Properties predicted by machine learning.

1. R3m GeTe(11-20) on Pnma BaCu2Se2(001): ML-r2SCAN+rVV10 with HSE06 band edges barrier height for holes going from GeTe to BaCu$_2$Se$_2$ 0.5 eV
2. Pnma ThS2(011) on P63/mmc BN(0001): ML-r2SCAN+rVV10 with HSE06 band edges barrier height for holes going from ThS$_2$ to BN 0.5 eV
3. monoclinic BiSe$_2$(100) on an orthorhombic InS(101) substrate: ML-r2SCAN+rVV10 with HSE06 band edges barrier height for holes going from BiSe$_2$ to InS 0.2 eV
4. cubic Ge(111) on a hexagonal Na$_3$P(0001) substrate: ML-r2SCAN+rVV10 with HSE06 band edges barrier height for holes going from Ge to Na$_3$P 1.0 eV
5. Fm-3m CaF2(110) on I-42d CuInSe2(101): ML-r2SCAN+rVV10 with HSE06 band edges barrier height for holes going from CaF$_2$ to CuInSe$_2$ -4.6 eV
6. trigonal CaI$_2$(0001) on an orthorhombic SiS$_2$(010) substrate: ML-r2SCAN+rVV10 with HSE06 band edges barrier height for holes going from CaI$_2$ to SiS$_2$ 0.0 eV
7. tetragonal GeO$_2$(110) on a cubic FeSi(110) substrate: ML-r2SCAN+rVV10 with HSE06 band edges barrier height for holes going from GeO$_2$ to FeSi -2.7 eV
8. pyrochlore La$_2$Zr$_2$O$_7$(110) on a hexagonal MoTe$_2$(0001) substrate: ML-r2SCAN+rVV10 with HSE06 band edges barrier height for holes going from La$_2$Zr$_2$O$_7$ to MoTe$_2$ -1.6 eV
9. I4/mmm CsAuCl3(112) on I-42d CuInSe2(101): ML-r2SCAN+rVV10 with HSE06 band edges barrier height for holes going from CsAuCl$_3$ to CuInSe$_2$ -0.4 eV
10. trigonal ZrS$_2$(0001) on a monoclinic ScNbO$_4$(110) substrate, lattice match 4: ML-r2SCAN+rVV10 with HSE06 band edges barrier height for holes going from ZrS$_2$ to ScNbO$_4$ 1.1 eV
11. Pnma CaMnO3(010) on P63mc GaN(11-20): ML-r2SCAN+rVV10 with HSE06 band edges barrier height for holes going from CaMnO$_3$ to GaN -0.9 eV
12. cubic RbI(110) on a cubic Si(111) substrate: ML-r2SCAN+rVV10 with HSE06 band edges barrier height for holes going from RbI to Si -2.6 eV
13. Fm-3m AgBr(111) on R-3m Sb2Te2Se(0001): ML-r2SCAN+rVV10 with HSE06 band edges barrier height for holes going from AgBr to Sb$_2$Te$_2$Se -0.6 eV
14. monoclinic MgWO$_4$(010) on a tetragonal Ca$_4$Sb$_2$O(001) substrate: ML-r2SCAN+rVV10 with HSE06 band edges barrier height for holes going from MgWO$_4$ to Ca$_4$Sb$_2$O -4.3 eV
15. trigonal Nd$_2$O$_2$S(01$\bar{1}$1) on a wurtzite-stannite Cu$_2$ZnSiS$_4$(110) substrate: ML-r2SCAN+rVV10 with HSE06 band edges (remark: 4f levels left out) barrier height for holes going from Nd$_2$O$_2$S to Cu$_2$ZnSiS$_4$ -0.9 eV
16. orthorhombic ScAlN$_2$(010) [wurtzite (10-10)] on a rhombohedral B(10$\bar{1}$1) substrate: ML-r2SCAN+rVV10 with HSE06 band edges barrier height for holes going from ScAlN$_2$ to B -2.4 eV
17. orthorhombic CsS(101) on a pyrochlore Ca$_2$Ta$_2$O$_7$(110) substrate, lattice match 2: ML-r2SCAN+rVV10 with HSE06 band edges barrier height for holes going from CsS to Ca$_2$Ta$_2$O$_7$ 0.9 eV
18. cubic BN(100) on a CdTi$_2$O$_5$(110) [Cmcm] substrate, lattice match 2: ML-r2SCAN+rVV10 with HSE06 band edges barrier height for holes going from BN to CdTi$_2$O$_5$ 1.9 eV
19. Fm-3m NaI(110) on Pnma Ca3SiO(001): ML-r2SCAN+rVV10 with HSE06 band edges barrier height for holes going from NaI to Ca$_3$SiO -4.1 eV
20. orthorhombic GeS(100) on an orthorhombic GeSe(100) substrate: ML-r2SCAN+rVV10 with HSE06 band edges barrier height for holes going from GeS to GeSe -0.2 eV
21. tetragonal HfO$_2$(001) on a cubic AlAs(110) substrate: ML-r2SCAN+rVV10 with HSE06 band edges barrier height for holes going from HfO$_2$ to AlAs -3.9 eV
22. tetragonal CuInS$_2$(101) on an orthorhombic Ba$_3$P$_4$(010) substrate: ML-r2SCAN+rVV10 with HSE06 band edges barrier height for holes going from CuInS$_2$ to Ba$_3$P$_4$ -0.7 eV
23. hexagonal BN(0001) on a tetragonal Sr$_2$TiO$_4$(001) substrate: ML-r2SCAN+rVV10 with HSE06 band edges barrier height for holes going from BN to Sr$_2$TiO$_4$ -1.8 eV
24. monoclinic NdNbO$_4$(010) on a rhombohedral YOF(0001) substrate: ML-r2SCAN+rVV10 with HSE06 band edges (remark: 4f levels left out) barrier height for holes going from NdNbO$_4$ to YOF -0.3 eV
25. orthorhombic ScAlO$_3$(001) on a rhombohedral RbNdS$_2$(10$\bar{1}$4) substrate, lattice match 2: ML-r2SCAN+rVV10 with HSE06 band edges (remark: 4f levels left out) barrier height for holes going from ScAlO$_3$ to RbNdS$_2$ -1.6 eV
26. orthorhombic Ca$_2$SnO$_4$(101) on a cubic YNiBi(110) substrate: ML-r2SCAN+rVV10 with HSE06 band edges barrier height for holes going from Ca$_2$SnO$_4$ to YNiBi -3.9 eV
27. F-43m BN(110) on Fm-3m SnTe(100): ML-r2SCAN+rVV10 with HSE06 band edges barrier height for holes going from BN to SnTe -3.8 eV
28. rhombohedral NdAlO$_3$(01$\bar{1}$2) on a hexagonal ZnO(0001)A substrate: ML-r2SCAN+rVV10 with HSE06 band edges (remark: 4f levels left out) barrier height for holes going from NdAlO$_3$ to ZnO 0.1 eV
29. orthorhombic SrSnO$_3$(001) on a trigonal CaZn$_2$As$_2$(10$\bar{1}$1) substrate: ML-r2SCAN+rVV10 with HSE06 band edges barrier height for holes going from SrSnO$_3$ to CaZn$_2$As$_2$ -3.6 eV
30. rhombohedral RbLaO$_2$(0001) on a rhombohedral La$_2$GeI$_2$(0001) substrate: ML-r2SCAN+rVV10 with HSE06 band edges barrier height for holes going from RbLaO$_2$ to La$_2$GeI$_2$ 0.1 eV
31. stannite Cu$_2$CdGeTe$_4$(103) on a cubic ScF$_3$(100) substrate: ML-r2SCAN+rVV10 with HSE06 band edges barrier height for holes going from Cu$_2$CdGeTe$_4$ to ScF$_3$ 6.4 eV
32. I-42d CuAlSe2(103) on Fd-3m Ge(110): ML-r2SCAN+rVV10 with HSE06 band edges barrier height for holes going from CuAlSe$_2$ to Ge -1.2 eV